BaNaSr2Li2As3 in No. 1, T/K = 300 | ML-r²SCAN+rVV10 | lattice thermal conductivity in 100 nm grains 1.27 W/(m K)
Rb2NaMnO4 (rubidium sodium manganese oxide) in No. 11, T/K = 300 | ML-r²SCAN+U | lattice thermal conductivity in 100 nm grains 0.74 W/(m K)
BaAlSnH (barium aluminum tin hydride) in No. 156, T/K = 300 | ML-r²SCAN | lattice thermal conductivity in 100 nm grains 5.2 W/(m K)
PRh3S4O12F4 in No. 2, T/K = 300 | ML-r²SCAN | lattice thermal conductivity in 100 nm grains 1.71 W/(m K)
Gd2GeO5 in Pnma, at 300 K | ML-r²SCAN | lattice thermal conductivity in 100 nm grains 3.67 W/(m K)
Sm2NiMoO6 (samarium nickel molybdenum oxide) in No. 113, T/K = 300 | ML-r²SCAN+U | lattice thermal conductivity in 100 nm grains 2.82 W/(m K)
intermetallic Zr4Ni4IrRh3 in No. 216, T/K = 300 | ML-r²SCAN | lattice thermal conductivity in 100 nm grains 3.95 W/(m K)
CaMnSn in P4/nmm, at 300 K | ML-r²SCAN | lattice thermal conductivity in 100 nm grains 2.99 W/(m K)
ordered Cd0.75Zn0.25P2 in No. 4, T/K = 300 | ML-r²SCAN | lattice thermal conductivity in 100 nm grains 1.77 W/(m K)
Sr2Ni3O5 in Pbcm, at 300 K | ML-r²SCAN | lattice thermal conductivity in 100 nm grains 3.40 W/(m K)
rubidium hexachloroplumbate (Rb2PbCl6) in No. 225, T/K = 300 | ML-r²SCAN+U+rVV10 | lattice thermal conductivity in 100 nm grains 0.49 W/(m K)
Li2MnGeO4 in No. 31, T/K = 300 | ML-r²SCAN+U | lattice thermal conductivity in 100 nm grains 7.2 W/(m K)